# Neural-network predictions for known or invented materials (not simulated directly)

With ML-r2SCAN+U+rVV10, we obtain for Mn4TiO4(TeO3)Cl2 (P21/m) (remark: without LO-TO splitting) an ω_max(Γ) of 788 1/cm.